Machine-learning estimates, not calculations

We ran estimated HSE06 on Sc on Zr's site next to interstitial N in monoclinic ZrO2 (P21/c) (remark: shallow levels aren't counted) and found that its thermodynamic -2/-3 level above the valence band is 3.8 eV.

We ran estimated HSE06 on an extra, interstitial lithium atom beside a hafnium vacancy in HfZrO4 (Pc) (an ordered alloy) (remark: shallow levels aren't counted) and found that its transition level above valence band (0/-1) is 1.5 eV.

We ran ML-estimated HSE06 on the La_Si-Si_N complex in β-Si3N4 (remark: shallow levels aren't counted) and found that its ε(+2/+1) − E_V is 1.75 eV.

We ran ML-HSE06 on Hf occupying one Zn site directly beside Mg on the Zn sublattice in zinc-blende ZnSe (remark: shallow levels aren't counted) and found that its thermodynamic +1/0 level above the valence band is 2.11 eV.

We ran ML-estimated HSE06 on Sc occupying one Y site immediately neighbouring the Si_Y substitutional defect in cubic Y2O3 (Ia-3) (remark: shallow levels aren't counted) and found that its thermodynamic charge transition level (-2/-3) from the valence band is 5.58 eV.

We ran ML-estimated HSE06 on Al occupying one Ti site and an extra Fe atom between lattice sites on neighbouring sites in anatase TiO2 (remark: shallow levels aren't counted) and found that its thermodynamic +3/+2 level above the valence band is 0.64 eV.

When the Y_Ga substitutional defect immediately neighbouring the Ni interstitial in zinc-blende GaAs is calculated with ML-estimated HSE06 (remark: shallow levels aren't counted), the (+2/+1) level measured from the valence band maximum is 0.04 eV.

We ran ML-HSE06 on the Sc_Hf-Si_Hf complex in monoclinic HfO2 (remark: shallow levels aren't counted) and found that its +1/0 thermodynamic level (from VBM) is 0.5 eV.